# A fitted model's guesses (not calculations)

Hf4Zr6MnIrSe10 [R-3] by ML-DFT (r2SCAN) → ratio of bulk modulus to shear modulus 1.93